LaSbTe3 [P2/m] / ML-r2SCAN and r2SCAN+rVV10 / optical dielectric constant 15.2
orthorhombic CO$_4$Ti [P2$_1$2$_1$2$_1$] / ML-r2SCAN / optical dielectric constant calculated with r2SCAN 4.11